These calculated values have been blurred a little, so none is exact.

According to approximate HSE, the E_CBM - E(+/2+) for a nearest-neighbor Li_Ga–B_Ga pair in GaN (remark: the host may rearrange around B_Ga–Li_Ga(+2); the host may rearrange around B_Ga–Li_Ga(+1)) equals 2.67 eV.
Applied to a nearest-neighbor W_In–Hf_In pair in c-In2O3 (remark: Hf_In–W_In(+4) may not be converged), approximate PBE0 gives the E(3+/4+) - E_VBM as 2.69 eV.
For a nearest-neighbor O_i–P_Ge pair in Ge, we find the approximate HSE pair binding energy for Fermi level at the valence band maximum (energy released on pairing) to be about 0.36 eV.
Checked the approximate HSE pair binding energy for neutral defects (energy released on pairing) for Sn on Ge's site next to a vacancy of Ge in zinc-blende SiGe (F-43m, an ordered alloy) (remark: Sn_Ge–v_Ge(0) can rearrange into a lower defect; Sn_Ge(0) can rearrange into a lower defect; v_Ge(0) can rearrange into a lower defect) and got about 1.3 eV.
Our approximate r2SCAN with HSE06 band edges estimate of the barrier height ΦBn for CoSi2 on Si(110), with segregated B (remark: this method failed its lab check) is 1.0 eV.
The predicted energy change on moving the impurity from bulk germanium to the interface for Pb in place of Ge at the interface of GaAs on Ge(001) (1.55×10¹⁴ per cm²), using approximate HSE, is about -0.2 eV.
What does approximate r²SCAN give for the vacancy formation energy (Evf) of Nb migration by the vacancy mechanism in Ag (Fm-3m, fcc, on Ag's site, paired with a vacancy of Ag)? about 1.0 eV.
Evaluating the E(+/2+) - E_VBM for a nearest-neighbor Si_Hf–Si_Hf pair in monoclinic HfO4Zr (Pc, an ordered alloy) (remark: the host may rearrange around Si_Hf–Si_Hf(+2)) with approximate PBE0 gives 1.4 eV.
Next is substitutional Se_Si on the film side of the a-Ti0.50(Si,Ge)0.50/Si0.5Ge0.5 interface (wide sample 10, site 6, coordination: 4 Ti + 2 Si), where approximate r2SCAN (VASP, relaxed) puts the energy change on segregation from the bulk at -2.3 eV.
Approximate HSE band offset shift (Si0.5Ge0.5 − Si) for the Si0.5Ge0.5/Si(110) heterostructure with an interfacial Ge or Si atom replaced by Sn (1.19×10¹⁴ per cm²) (remark: the alloy is an ordered stand-in): about -0.04 eV.
